At the ML-r2SCAN with HSE06 band edges level, an YB$_{2}$/InGaP$_{2}$(001) Schottky junction (remark: this method failed a lab check) shows an electron injection barrier of 0.61 eV.